Crystal	Symmetry	Functional	Phonon free energy at 100 K [meV/atom]
BiSb3Se6	No. 160	ML-r2SCAN+rVV10	10.9
KSbP2S6	No. 4	ML-r2SCAN	39.4